# Predictions of a model fitted to DFT (not first-principles results)

Compound; Symmetry; Functional; C44 [GPa]
Tl2Hg2PdBr8 (thallium mercury palladium bromide); #12; ML-r2SCAN+rVV10; 9